Approximate values from a learned model for possibly hypothetical materials:

PtPd2Mn3Lu3 [P-62m, No. 189] by ML-r²SCAN -> bare plasma frequency ωpl 2.6 eV
Nb3Ba electrode on a-SiO2 by ML-r²SCAN (remark: a learned potential made the glass; this method failed a lab check) -> effective metal work function 2.9 eV
W6CdS8 [R-3, No. 148], (10-11)-oriented surface by ML-r²SCAN -> workfunction 4.9 eV
Ir8Ag8O27 [P-4m2, No. 115], (112)-oriented surface by ML-r²SCAN -> workfunction 6.1 eV
Ni2In3 deposited on AlP(001) by ML-r2SCAN with HSE06 band edges (remark: this method failed a lab check) -> Schottky barrier height for electrons 0.8 eV
ordered Zn0.5Cd0.5ReTcTe [Fm-3m, No. 225], (211)-oriented surface by ML-r2SCAN+rVV10 -> workfunction 4.4 eV
Ti4ZnN5 [Immm, No. 71] by ML-r²SCAN -> ħω_p (r²SCAN) 4.7 eV
FeTeO4 [P21/c, No. 14], at 300 K by ML-r2SCAN+U -> isotope-pure lattice thermal conductivity (LTC) 13 W/(m·K)